ML-r2SCAN meta-GGA predicts that Tm<sub>4</sub>HfP<sub>5</sub> in No. 87 has an electrical resistivity at 300 K of 17.0 μΩ-cm. ML-r2SCAN+rVV10 with HSE06 band edges gives TbAsO<sub>4</sub>(100) (I4<sub>1</sub>/amd) grown on GeO<sub>2</sub>(10-10) (P3<sub>1</sub>21) (remark: 4f levels left out) a hole barrier from TbAsO<sub>4</sub> into GeO<sub>2</sub> of 0.32 eV. ML-r2SCAN meta-GGA gives Rh<sub>2</sub>Sb in contact with BAs(001) an interfacial energy of 0.57 J/m^2. ML-r2SCAN+rVV10 predicts that Sr<sub>2</sub>PtP in No. 160 has a bare plasma frequency ω<sub>pl</sub> of 3.15 eV. ML-r2SCAN meta-GGA predicts that the (10-2) surface of C11H15N5O6 in P21 (from the bulk band edges) has an ionization potential (IP) of 5.84 eV. ML-DD-RSH-CAM with spin-orbit coupling gives Fr₂NaAlSb₂ in Ibam an estimated electronic band gap of 1.54 eV. ML-r2SCAN meta-GGA gives Mg5Te3Se2 in I-4m2 an ion-clamped dielectric constant (r²SCAN) of 4.75. ML-r2SCAN meta-GGA gives a dilute W solute in Mn in I-43m a heat of solution with respect to the pure elemental solute of 0.30 eV. ML-r2SCAN+rVV10 predicts that InAl<sub>2</sub>As<sub>3</sub> in No. 9 has an incompressibility of 72 GPa. ML-HSE06 hybrid DFT predicts that C<sub>10</sub>H<sub>16</sub>N<sub>2</sub>O<sub>8</sub>Pd in No. 1 has an estimated electronic band gap of 4.31 eV. ML-r2SCAN meta-GGA predicts that Na<sub>2</sub>Zn(NbO<sub>4</sub>)<sub>2</sub>·2H<sub>2</sub>O in No. 2 (at 300 K) has an isotopically pure lattice thermal conductivity of 1.75 W/m·K. ML-r2SCAN meta-GGA predicts that Hf<sub>2</sub>Ta<sub>2</sub>GeAg in No. 99 has a bare plasma frequency ω<sub>pl</sub> of 4.02 eV. ML-r2SCAN+rVV10 predicts that CdSb<sub>2</sub> in No. 160 (remark: without LO-TO splitting) has a highest phonon wavenumber at q = 0 (without LO–TO splitting) of 167 1/cm. ML-r2SCAN meta-GGA gives the (01-12) surface of Mg9Zn2GaPTe11 in P3m1 a γ<sub>surf</sub> of 0.37 J/m^2. ML-r2SCAN+rVV10 predicts that BSbTe3 in Pnma (at 300 K) has an isotopically pure lattice thermal conductivity of 1.04 W/m·K. ML-HSE06 hybrid DFT gives Rb<sub>2</sub>SiO<sub>2</sub>Se in No. 12 an estimated electronic band gap of 4.11 eV.